Surrogate-model predictions for possibly hypothetical materials.

Within ML-HSE06, KNaGa2O4 (I-4) is found to have an electronic permittivity of 2.78.
Within ML-HSE06, NaSr2Si3O8(OH) (P-1) is found to have an electronic permittivity of 2.53.